Estimates, from a fitted model

Columns: ML-estimated average atomic volume [Å³]; ML-estimated formation enthalpy [eV per atom]; ML-estimated bulk modulus [GPa]; ML-estimated Debye temperature [K]
Co3SnC12IO12 | 18.5, -0.72, 19, 250
K₂Cd₃C₈N₈O₈ | 14.4, -0.71, 24, 250
Sb₆W₂O₁₅ | 14.5, -1.70, 50, 300
H₃C₄S₂Br₀.₇₅I₀.₂₅O₃ | 14.4, -0.33, 10, 210
Si8I8Cu2F6Cs4Nb | 30, -1.28, 16, 150
Ta₂Tl₄HgS₁₂ | 25, -0.54, 24, 160
PrZn₆CoRu | 16.0, -0.26, 100, 300
In₁₁H₇AuIN | 19.5, 0.00, 39, 170
YSi₂N₂ | 13.6, -1.08, 130, 590
RbTaP₂O₈ | 15.5, -2.72, 30, 330
NaMg₄V₃S₁₂ | 21, -1.18, 43, 310
Si₂Au | 17.7, -0.03, 110, 320
Ba₂Mg₂IF₇ | 17.1, -3.74, 53, 300
KCuBi | 30, -0.19, 26, 170
Na3V0.98P0.02S3O | 21, -1.45, 24, 260
K4TaGaO6 (space group C2/c) | 16.5, -2.41, 56, 320